Estimated by a model fitted to DFT

Compound	Symmetry	Case	Theory	Migration barrier [eV]
SiC	P63mc	O migration by the vacancy mechanism, 4H, on C's site, paired with a vacancy of C, charge -2	estimated HSE06	3.65